Estimates for ideal, clean interfaces

Sr(001) on Mo2N(100) (anti-anatase structure) was studied in ML-r²SCAN+rVV10 (remark: this method has passed no lab check, and failed one on pairs that react), where its ideal work of separation equals 1.5 J m⁻². Within ML-r²SCAN+rVV10, the rutile-type IrO$_{2}$(110)/rhombohedral KLaTe$_{2}$(01$\bar{1}$2) interface (remark: this method failed a lab check: work of separation) is found to have an ideal work of separation of 1.87 J m⁻². Within ML-r²SCAN+rVV10, P212121 KAs(001) on P42/mnm MgTa2O6(100) is found to have an ideal work of separation of 0.6 J m⁻². Within ML-r²SCAN+rVV10, the CuAu-I-type MnPt(001)/cubic BaSnO$_{3}$(110) interface (remark: this method failed a lab check: work of separation) is found to have an ideal work of separation of 2.29 J m⁻². Within ML-r²SCAN+rVV10, the trigonal IrGe$_{4}$(10$\bar{1}$1)/rhombohedral Ti$_{8}$C$_{5}$(01$\bar{1}$2) interface is found to have an ideal work of separation of 2.85 J m⁻². Within ML-r²SCAN+rVV10, P42/mnm MgF2(110) on Pa-3 MgSe2(110) is found to have an ideal work of separation of 1.09 J m⁻². Within ML-r²SCAN+rVV10, Fm-3m PtIn2(111) on P-3m1 CaMg2As2(10-11) (remark: this method failed a lab check: work of separation) is found to have an ideal work of separation of 1.06 J m⁻². Within ML-r²SCAN+rVV10, Fm-3m ThO2(111) on Fm-3m K2S(111) is found to have an ideal work of separation of 0.24 J m⁻².